Formula	Space group	Case	Functional	Remark	Result
Mo	-	dilute limit of Ni doping	ML-DFT (r2SCAN)	-	heat of solution with respect to the pure elemental solute 0.87 eV
La₄Gd₈Co₂NiSb₅Te₁₀	I4/mmm	-	ML-r2SCAN+rVV10	-	predicted band-gap energy 0.00 eV
a-Te-In (9 at.% In, balance Te)	-	-	ML-r2SCAN+rVV10	a learned potential made the glass	modulus of elasticity 20.2 GPa
a-Al₂O₃ covered by crystalline Bi₃ZrN₄	-	-	ML-DFT (r2SCAN)	a learned potential made the glass	unrelaxed interfacial separation energy per unit area 0.99 J/m2
CsMn3SiF11	P1	-	ML-DFT (r2SCAN)	without LO-TO splitting	ω_max(Γ) 723 cm^-1
Ca₂InAlO₅	Cmc2₁	-	ML-DFT (r2SCAN)	-	high-frequency dielectric constant ε_∞ 3.59
CdGeAs₂	I4̄2d	(1 0 0) slab	an ML model of the study of adsorption in HSE06+D4 (starting from r2SCAN's structures)	-	H* adsorption energy ΔE_ads (hybrid DFT, HSE06+D4) -0.05 eV
Ag2Au3Ge	P21/m	neutral Ag vacancy, Ag-rich	ML-DFT (r2SCAN)	-	formation enthalpy 0.37 eV
film of a-Si₀.₇Al₀.₃O₁.₈₅ on 1L-WS₂	-	-	ML-r2SCAN with hybrid band edges	a learned potential made the glass; this method failed a lab check	conduction band offset (CBO, barrier for electrons) 2.46 eV
ZnPdRh4W2	P3m1	-	ML-DFT-PBEsol	-	electrical resistivity at 300 K 21.8 micro-ohm cm
Sr₄As₂O	I4/mmm	Te atom occupying an As lattice site	ML-hybrid DFT (HSE06)	further charges may be stable	donor level (0/+1) above E_v 1.85 eV
CaSc₂SiC	Cmcm	(1 3 1) slab	ML-DFT (r2SCAN)	-	E_vac − E_F 2.96 eV